Estimates for ideal, clean interfaces

With ML-r²SCAN+rVV10, we obtain for P4/mmm CoPt(001) on I4/m Nb21S8(110) a separation work of 4.46 J m⁻².
With ML-r²SCAN+rVV10, we obtain for orthorhombic WTe2(001) deposited on orthorhombic Ba2ZnAs2(010) (remark: this method failed a lab check: work of separation) a separation work of 0.58 J m⁻².
With ML-r²SCAN+rVV10, we obtain for hexagonal MoP(10-10) deposited on cubic HfRu(100) a separation work of 5.12 J m⁻².
With ML-r²SCAN+rVV10, we obtain for cubic Pd3Sn(111) deposited on TaN(11-20) (P-6m2) a separation work of 3.22 J m⁻².
Calculations on rhombohedral MoB2(01-12) deposited on trigonal Ti2O(01-11) with ML-r²SCAN+rVV10 yield a separation work of 4.1 J m⁻².
Calculations on Pm-3m NdHg(110) on Pmmn Cu3Al(001) with ML-r²SCAN+rVV10 yield a separation work of 2.31 J m⁻².
Calculations on 3C-Ag(100) deposited on hexagonal Ti(0001) with ML-r²SCAN+rVV10 yield a separation work of 3.11 J m⁻².
With ML-r²SCAN+rVV10, we obtain for CaF2-type NiSi2(110) deposited on rhombohedral CaSnF6(01-12) (remark: this method failed a lab check: work of separation) a separation work of 0.4 J m⁻².
Calculations on hexagonal Ru(0001) deposited on tetragonal NiF2(110) with ML-r²SCAN+rVV10 (remark: this method failed a lab check: work of separation) yield a separation work of 1.02 J m⁻².
Calculations on cubic V3Si(100) deposited on tetragonal Rb2CaH4(001) with ML-r²SCAN+rVV10 (remark: this method failed a lab check: work of separation) yield a separation work of 1.14 J m⁻².
Calculations on I4/mmm VNi3(101) on Fm-3m Fe3Al(110) with ML-r²SCAN+rVV10 yield a separation work of 4.76 J m⁻².
With ML-r²SCAN+rVV10, we obtain for I-42d CuInS2(110) on I-42d ZnSiAs2(110) a separation work of 1.51 J m⁻².